Surrogate-model predictions

compound & symmetry & case & functional & migration barrier [eV] \\
\hline
garnet YAG & Ia3̄d & migration of the sulfur interstitial, 2+ charge state & ML-r2SCAN meta-GGA & 1.23 \\
zinc-blende gallium phosphide & F4̄3m & migration of the bromine interstitial, 1+ charge state & surrogate r2SCAN meta-GGA & 1.22 \\
MgO & Fm-3m & Ge migration by the vacancy mechanism, rock-salt, on Mg's site, paired with a vacancy of Mg, charge 0 & ML-HSE06 hybrid DFT & 2.65 \\
ZnS & F-43m & Ru migration by the interstitial mechanism, zinc-blende, charge +2 & surrogate r2SCAN meta-GGA & 1.31 \\
diamond-cubic carbon & Fd3̄m & carbon-vacancy-assisted migration of carbon-site copper, neutral charge state & ML-predicted r2SCAN meta-GGA & 6.18 \\
wurtzite aluminum nitride & P6₃mc & migration of the molybdenum interstitial, 4+ charge state & ML-predicted HSE06 hybrid DFT & 2.2 \\
hexagonal lanthana & P3̄m1 & oxygen-vacancy-assisted migration of oxygen-site selenium, 2+ charge state & ML-estimated r2SCAN meta-GGA & 1.74 \\
zinc-blende boron arsenide & F4̄3m & migration of the tantalum interstitial, neutral charge state & surrogate r2SCAN meta-GGA & 2.54 \\
α-quartz germania & P3₁21 & migration of the boron interstitial, 3+ charge state & surrogate r2SCAN meta-GGA & 0.84 \\
bulk 2H-molybdenum disulphide & P6₃/mmc & migration of the vanadium interstitial, 2+ charge state & ML-predicted r2SCAN meta-GGA & 1.38 \\
rutile titanium dioxide & P4₂/mnm & migration of the bismuth interstitial, 5+ charge state & ML-predicted r2SCAN meta-GGA & 1.75 \\
ZnTe & F-43m & Zr migration by the interstitial mechanism, zinc-blende, charge +4 & ML-predicted HSE06 hybrid DFT & 1.74 \\